These calculated values have been blurred a little, so none is exact

Within approximate DFT-r2SCAN, migration of the O_C–v_C pair in 4H-CSi (2+ charge state) is found to have a 2D migration barrier in the (0 0 1) plane of 3.92 eV.

Migration of the Mg_La–v_La pair in hexagonal La2O3 (4- charge state) was studied in approximate DFT-r2SCAN (remark: The guest and the vacancy have formal charges of one sign, so they may repel, and be kept together only by the definition), where its 2D migration barrier in the (0 0 1) plane equals 1.65 eV.

Within approximate DFT-r2SCAN, diffusion of interstitial Sb in zinc-blende CdTe (3+ charge state) is found to have an E_m (3D) of 0.5 eV.

Cl migration by the vacancy mechanism in MoS2 (P63/mmc) (bulk 2H, on S's site, paired with a vacancy of S, charge +1) was studied in approximate DFT-r2SCAN (remark: In r2SCAN, at the highest saddle, a mostly empty level lies below the host's valence edge, so the defect may not quite hold this charge there), where its 2D migration barrier in the (0 0 1) plane equals 3.26 eV.

Diffusion of interstitial Cl in tetragonal O3SrTi (1+ charge state) was studied in approximate DFT-r2SCAN, where its E_m (3D) equals 1.36 eV.

Within approximate DFT-r2SCAN, Mo migration by the interstitial mechanism in BAs (F-43m) (zinc-blende, charge 0) (remark: In r2SCAN the search met a form with two or more host atoms on other elements' sites, 2.7 eV under the path's top) is found to have an E_m (3D) of 3.75 eV.

Diffusion of interstitial Sn in β-Ga2O3 (2+ charge state) was studied in approximate DFT-r2SCAN, where its barrier to migration in the [0 1 0] direction equals 1.42 eV.

Within approximate DFT-HSE06, migration of the Be_Ga–v_Ga pair in zinc-blende GaP (4- charge state) (remark: The guest and the vacancy have formal charges of one sign, so they may repel, and be kept together only by the definition) is found to have an E_m (3D) of 2.54 eV.

Au migration by the vacancy mechanism in TiSi2 (Fddd) (C54, on Ti's site, paired with a vacancy of Ti) was studied in approximate DFT-r2SCAN, where its barrier to migration in the [0 1 1] direction equals 4.28 eV.

H migration by the interstitial mechanism in TiC (Fm-3m) (rock-salt) was studied in approximate DFT-r2SCAN, where its E_m (3D) equals 1.13 eV.

Diffusion of interstitial Sn in wurtzite OZn (2+ charge state) was studied in approximate DFT-r2SCAN, where its 2D migration barrier in the (0 0 1) plane equals 1.21 eV.

Within approximate DFT-r2SCAN, Mo migration by the vacancy mechanism in TaN (P-6m2) (WC-type, on Ta's site, paired with a vacancy of Ta) is found to have a 2D migration barrier in the (0 0 1) plane of 3.93 eV.

Diffusion of interstitial Hf in cuprite Cu2O (2+ charge state) was studied in approximate DFT-r2SCAN (remark: At the lowest form or the saddle a carrier is only weakly bound, and spreads over much of the supercell; The lowest form's or the saddle's largest moves, in the smaller cell and then in HSE06, add up to over 0.8 Å, so HSE06's value is less sure; At the highest saddle the closed shell isn't the lowest electronic state), where its E_m (3D) equals 1.02 eV.

Diffusion of interstitial Mo in corundum Al2O3 (2+ charge state, unpaired electrons: 2) was studied in approximate DFT-r2SCAN (remark: 1 of the search's elastic bands or relaxations gave no result, which could hide a lower path), where its barrier to migration in the [0 0 1] direction equals 3.17 eV.

Migration of the Ti_Hf–v_Hf pair in polar orthorhombic HfO2 (4- charge state) was studied in approximate DFT-r2SCAN, where its barrier to migration in the [0 0 1] direction equals 1.95 eV.

Ru migration by the vacancy mechanism in NiSi (Pnma) (orthorhombic, on Ni's site, paired with a vacancy of Ni) was studied in approximate DFT-r2SCAN, where its barrier to migration in the [1 0 0] direction equals 3.15 eV.

Migration of the Au_Ta–v_Ta pair in rock-salt CTa was studied in approximate DFT-r2SCAN, where its E_m (3D) equals 4.1 eV.

Hf migration by the interstitial mechanism in Sc2O3 (Ia-3) (bixbyite, charge +2, unpaired electrons: 2) was studied in approximate DFT-HSE06, where its E_m (3D) equals 1.99 eV.

Migration of the Nb_Ge–v_Ge pair in rutile GeO2 (3- charge state) was studied in approximate DFT-HSE06, where its barrier to migration in the [0 0 1] direction equals 4.27 eV.

Diffusion of interstitial F in rutile O2Sn (1- charge state) was studied in approximate DFT-r2SCAN, where its barrier to migration in the [0 0 1] direction equals 0.18 eV.

Within approximate DFT-HSE06, diffusion of interstitial Cr in bulk 2H-S2W (1+ charge state, unpaired electrons: 5) is found to have a 2D migration barrier in the (0 0 1) plane of 0.55 eV.

Within approximate DFT-r2SCAN, diffusion of interstitial Si in monoclinic O2Zr (4+ charge state) is found to have a 2D migration barrier in the (1 0 0) plane of 2.16 eV.

B migration by the interstitial mechanism in GaSb (F-43m) (zinc-blende, charge +1) was studied in approximate DFT-r2SCAN, where its E_m (3D) equals 0.97 eV.

Within approximate DFT-r2SCAN, diffusion of interstitial Al in zinc-blende BN (3+ charge state) is found to have an E_m (3D) of 2.62 eV.